Rough figures, taken from calculations and perturbed at random

approximate HSE06 run on crystalline InGaZnO4, with Ga and Zn ordered in rows, nearest-neighbour configuration of Ga at a site normally held by Zn and an interstitial O atom finished: binding energy when E_F lies at the conduction band's bottom = 1.2 eV